AlAsO3 (R3m)
functional: ML-DFT-r2SCAN
static dielectric constant κ: 8.4

Hf9Ge3O2 (P2)
functional: ML-DFT-HSE06
predicted electronic band gap: 0.00 eV

SnWO3 (P4/nmm)
functional: ML-r²SCAN+rVV10
ħω_p: 3.64 eV

Ra2IBrF2 (P4mm)
functional: ML-r²SCAN+rVV10
predicted electronic band gap: 4.87 eV

NbCuGe2 (P4/nmm), (100) surface
functional: ML-RPBE
OH adsorption energy (RPBE): -0.96 eV

Gd2Po4O11 (C2/c), (100) surface
functional: ML-DFT-r2SCAN
surface formation energy: 0.58 J m-2

amorphous Si54Al38Sc8 oxide
functional: an ML model of a learned potential
density (d): 2.49 g/cm3

PdBi (P63/mmc)
functional: ML-r²SCAN, quasi-harmonic to first order
mean linear thermal expansion coefficient at 300 K from r2SCAN: 13.5 10⁻⁶/K